Estimates, from a fitted model

Columns: ML-estimated bandgap [eV]; ML-estimated characteristic Debye temperature [K]; ML-estimated enthalpy of formation ΔH_f [eV atom⁻¹]; ML-estimated highest Raman-active frequency [THz]
Sr2Ni0.81Zn0.19TeO6: 3.9, 390, -2.28, 22.8
CuNdP2S6: 2.4, 260, -0.94, 17.6
BeCs1.94K0.06F4: 9.5, 190, -3.32, 22.1
HfS1.7Te0.3: 1.1, 220, -1.65, 9.85
Mn0.1Be0.9Te: 2.4, 290, -0.49, 15.3
Zn0.87Ca0.13O: 3.4, 390, -1.97, 17.9
Sb0.66Bi0.34SI: 1.7, 150, -0.35, 9.01
MoN2O6: 3.4, 240, -0.72, 47.7
CdP: 1.0, 260, -0.17, 10.1
Hf0.95MgZr0.05F6 [Fm-3m, no. 225]: 10.0, 390, -4.00, 20.0
MnO4Pb: 1.4, 400, -1.42, 21.1
LaCr0.88Mg0.12O3: 3.1, 530, -3.21, 21.8
V0.8P0.2FeMoO7: 2.2, 360, -2.02, 31.2
BrSb: 1.1, 130, -0.40, 5.30
ScCuCa0.024Zn0.006O2: 3.9, 450, -2.66, 21.4
Sr0.1Ba0.9F2: 10.3, 290, -4.18, 8.86